Estimates for ideal, clean interfaces

With ML-estimated r2SCAN+rVV10, we obtain for nickel(110)/chromium monoboride (021) a work of separation of 5.82 J/m². Calculations on C2/m Gd3BiO3(100) on R-3m Ba3V2O8(01-12) with ML-estimated r2SCAN+rVV10 yield a work of separation of 1.19 J/m². With ML-estimated r2SCAN+rVV10, we obtain for the strontium(111)–barium sulfate (100) interface (remark: this method failed a lab check: a work of adhesion's change between two substrates) a work of separation of 0.98 J/m². With ML-estimated r2SCAN+rVV10, we obtain for lanthanum monosulfide (100)/dimolybdenum boride (211) a work of separation of 2.18 J/m². With ML-estimated r2SCAN+rVV10, we obtain for the silver(111)–B-terminated rhenium diboride (0001) interface (remark: this method has passed no lab check, and failed one on pairs that react) a work of separation of 1.72 J/m². With ML-estimated r2SCAN+rVV10, we obtain for hafnium diboride (10$\bar{1}$1)/titanium disilicide (021) (Cmcm) a work of separation of 3.02 J/m². Calculations on cubic carbon(110)/gallium(II) sulfide (0001) with ML-estimated r2SCAN+rVV10 yield a work of separation of 0.33 J/m². With ML-estimated r2SCAN+rVV10, we obtain for yttrium tetraboride (100)/tantalum disilicide (0001) a work of separation of 2.94 J/m². Calculations on I-42d CuPN2(101) on Pmn21 Te2SO7(010) with ML-estimated r2SCAN+rVV10 yield a work of separation of 0.85 J/m². With ML-estimated r2SCAN+rVV10, we obtain for calcium magnesium nitride (0001)/RbDyO$_2$(0001) a work of separation of 0.26 J/m². With ML-estimated r2SCAN+rVV10, we obtain for hafnium disilicide (010)/Nb$_6$C$_5$(021) a work of separation of 3.16 J/m². With ML-estimated r2SCAN+rVV10, we obtain for KErTe$_2$(10$\bar{1}$1)/magnesium antimonide (0001) a work of separation of 0.53 J/m².